Predictions of a model fitted to DFT for real and hypothetical materials

a-SiO₂/WO_x/a-HfO₂ (10.9×10¹⁴ W atoms/cm² in the interlayer) by ML-r²SCAN (remark: a learned potential made the glass; this method failed a lab check; the HfO2 is largely crystalline) → threshold voltage shift -0.222 V
amorphous SiO₂/HfO₂ with a mixed-oxide dipole layer (50% Sm, 50% P) by ML-r²SCAN (remark: a learned potential made the glass; this method failed a lab check; the HfO2 is largely crystalline) → threshold voltage shift -0.388 V
amorphous SiO₂/HfO₂ with a mixed-oxide dipole layer (50% La, 50% Li) by ML-r²SCAN (remark: a learned potential made the glass; this method failed a lab check; the HfO2 is largely crystalline) → threshold voltage shift -0.793 V
amorphous SiO2/HfO2 with an oxide layer of 50% Cs and 50% Na by ML-r²SCAN (remark: a learned potential made the glass; this method failed a lab check; the HfO2 is largely crystalline) → threshold voltage shift -2.055 V
amorphous SiO₂/HfO₂ with a mixed-oxide dipole layer (50% Nb, 50% V) by ML-r²SCAN (remark: a learned potential made the glass; this method failed a lab check; the HfO2 is largely crystalline) → threshold voltage shift -0.267 V
amorphous SiO2/HfO2 with an oxide layer of 75% Gd and 25% Pr by ML-r²SCAN (remark: a learned potential made the glass; this method failed a lab check; the HfO2 is largely crystalline) → threshold voltage shift -0.496 V
amorphous SiO2/HfO2 with an oxide layer of Tl, at 3.6×10¹⁴ cations/cm² by ML-r²SCAN (remark: a learned potential made the glass; this method failed a lab check; the HfO2 is largely crystalline) → threshold voltage shift -1.157 V
amorphous SiO₂/HfO₂ with a mixed-oxide dipole layer (75% Be, 25% Yb) by ML-r²SCAN (remark: a learned potential made the glass; this method failed a lab check; the HfO2 is largely crystalline) → threshold voltage shift -0.011 V